Estimated by a model fitted to DFT

We ran surrogate r2SCAN+rVV10 on R-3c AlF3(10-14) on Pna21 BiInO3(010) and found that its ideal work of separation (W_sep) is 1.11 J m-2.
When Li2AgSb (100) [F-43m] on a MgO (100) [Fm-3m] substrate is calculated with surrogate r2SCAN+rVV10, the ideal work of separation (W_sep) is 0.7 J m-2.
When CuAl2 (101) [I4/mcm] on a KHoS2 (10-14) [R-3m] substrate is calculated with surrogate r2SCAN+rVV10 (remark: this method failed a lab check: work of separation), the ideal work of separation (W_sep) is 0.93 J m-2.
We ran surrogate r2SCAN+rVV10 on P6/mmm AlB2(10-11) on R-3 ZnTiO3(0001) (remark: this method failed a lab check: work of separation) and found that its ideal work of separation (W_sep) is 1.31 J m-2.
When SrGa4 (112) [I4/mmm] on a ZnTe (110) [F-43m] substrate is calculated with surrogate r2SCAN+rVV10 (remark: this method failed a lab check: work of separation), the ideal work of separation (W_sep) is 0.74 J m-2.
We ran surrogate r2SCAN+rVV10 on HoTe (100) [Fm-3m] on a CdSiAs2 (101) [I-42d] substrate (remark: this method failed a lab check: work of separation) and found that its ideal work of separation (W_sep) is 0.74 J m-2.
When P4/nmm ZrSiSe(001) on C2/m Al2O3(100) is calculated with surrogate r2SCAN+rVV10 (remark: this method failed a lab check: work of separation), the ideal work of separation (W_sep) is 0.3 J m-2.
When ThN (100) [Fm-3m] on an AgCuS (010) [Cmcm] substrate is calculated with surrogate r2SCAN+rVV10 (remark: this method failed a lab check: work of separation), the ideal work of separation (W_sep) is 1.84 J m-2.